Machine-learning estimates, not calculations

Q: What does ML-r²SCAN+rVV10 give for the Pd (111) [Fm-3m]/YCu5 (10-10) [P6/mmm] interface?
A: The W_sep is 4.25 J/m².

Q: What does ML-r²SCAN+rVV10 give for the MoO2 (101) [P42/mnm]/ScPd3 (110) [Pm-3m] interface?
A: The W_sep is 2.55 J/m².

Q: What does ML-r²SCAN+rVV10 give for the Mo3Al2C (100) [P4132]/V3B4 (001) [Immm] interface?
A: The W_sep is 5.85 J/m².

Q: What does ML-r²SCAN+rVV10 give for Pm-3m YbHg(111) on R-3c Ti2O3(11-20)?
A: The W_sep is 1.53 J/m².

Q: What does ML-r²SCAN+rVV10 give for Im-3m W(111) on F-43m ZnSe(110) (remark: this method failed a lab check: work of separation)?
A: The W_sep is 2.1 J/m².

Q: What does ML-r²SCAN+rVV10 give for the CuScS2 (11-20) [P3m1]/Zn2SnO4 (001) [Imma] [spinel (100)] interface?
A: The W_sep is 1.49 J/m².

Task: estimate the ML-r²SCAN+rVV10 result for the HfH2 (101) [I4/mmm]/CuMnAs (001) [P4/nmm] interface.
Answer: W_sep 2.56 J/m²

Task: estimate the ML-r²SCAN+rVV10 result for the Mo3Ge (100) [Pm-3n]/PtS (101) [P42/mmc] interface (remark: this method failed a lab check: work of separation).
Answer: W_sep 2.84 J/m²